Learned estimates of DFT results for known or invented materials:

With ML-DFT-r2SCAN, we obtain for Hf5GeO [P4/n, no. 85] an elastic constant C13 of 104 GPa.

With ML-DFT-r2SCAN, we obtain for Mg2ZnWN4 [I-42m, no. 121] an elastic constant C13 of 115 GPa.

With ML-DFT-r2SCAN, we obtain for LaCdGaTiO6 [Pc, no. 7] an elastic constant C13 of 140 GPa.

Calculations on WCo2Ge2 [I4/mmm, no. 139] with ML-DFT-r2SCAN yield an elastic constant C13 of 140 GPa.

With ML-DFT-r2SCAN, we obtain for Y(SeO3)F [P-1, no. 2] an elastic constant C13 of 26 GPa.

Calculations on ordered SrSe0.5S0.5 [R-3m, no. 166] with ML-r2SCAN+rVV10 yield an elastic constant C13 of 33 GPa.

Calculations on La2K2O2TeS [P4mm, no. 99] with ML-DFT-r2SCAN yield an elastic constant C13 of 20 GPa.

With ML-DFT-r2SCAN, we obtain for GaCaAgO3 [P-1, no. 2] an elastic constant C13 of 60 GPa.

With ML-DFT-r2SCAN, we obtain for CrMn [Amm2, no. 38] an elastic constant C13 of 30 GPa.

With ML-DFT-r2SCAN, we obtain for LaFeB3 [P21/m] an elastic constant C13 of 64 GPa.

With ML-DFT-r2SCAN, we obtain for MgIrSn [P4/nmm] an elastic constant C13 of 61 GPa.

Calculations on C12H12Br3N2P [P-1, no. 2] with ML-r2SCAN+rVV10 yield an elastic constant C13 of 9 GPa.

With ML-DFT-r2SCAN, we obtain for N3As2Sn2 [C2/m] an elastic constant C13 of 8 GPa.

With ML-DFT-r2SCAN, we obtain for Sr2SiS4 [P2_1/c, no. 14] an elastic constant C13 of 28 GPa.

With ML-DFT-r2SCAN, we obtain for Yb3Cu4Si4 [Pnma] an elastic constant C13 of 60 GPa.

Calculations on Mg5Sc6Ag2B8O27 [R3m, no. 160] with ML-DFT-r2SCAN yield an elastic constant C13 of 92 GPa.

With ML-r2SCAN+rVV10, we obtain for RaLaBi2S6 [P2_1/c, no. 14] an elastic constant C13 of 33 GPa.

With ML-r2SCAN+U, we obtain for Sr3InMo2O9 [Cm, no. 8] an elastic constant C13 of 107 GPa.

Calculations on AlGa2Sn3Se3 [P1, no. 1] with ML-r2SCAN+rVV10 yield an elastic constant C13 of 23 GPa.

With ML-DFT-r2SCAN, we obtain for Cs2NaAl3F12 [R-3m] an elastic constant C13 of 23 GPa.

Calculations on YRhO3 [Cmcm] with ML-DFT-r2SCAN yield an elastic constant C13 of 130 GPa.

With ML-r2SCAN+rVV10, we obtain for BaSr2Ge3O9 [P-1, no. 2] an elastic constant C13 of 45 GPa.

With ML-DFT-r2SCAN, we obtain for HfAlBi [P4/nmm] an elastic constant C13 of 37 GPa.

With ML-DFT-r2SCAN, we obtain for Dy3Ge2O6I5 [C2/m] an elastic constant C13 of 14 GPa.

With ML-r2SCAN and HSE06, we obtain for AgGdMgWO6 [P2_1, no. 4] an elastic constant C13 of 102 GPa.

With ML-DFT-r2SCAN, we obtain for Nb3Fe2B6 [Cmmm, no. 65] an elastic constant C13 of 145 GPa.

With ML-DFT-r2SCAN, we obtain for Fe8W [I4/mmm, no. 139] an elastic constant C13 of 156 GPa.

Calculations on MoTcC2 [Pnma, no. 62] with ML-DFT-r2SCAN yield an elastic constant C13 of 208 GPa.

Calculations on La4TiZn2Sc [R-3m, no. 166] with ML-DFT-r2SCAN yield an elastic constant C13 of 24 GPa.

With ML-DFT-r2SCAN, we obtain for Ba18Li2Mg29Ge3 [P2/m, no. 10] an elastic constant C13 of 11 GPa.

With ML-r2SCAN+rVV10, we obtain for C10H9InN3O6PV [P-1, no. 2] an elastic constant C13 of 16 GPa.

Calculations on LaYNi4In2 [P-6m2, no. 187] with ML-DFT-r2SCAN yield an elastic constant C13 of 57 GPa.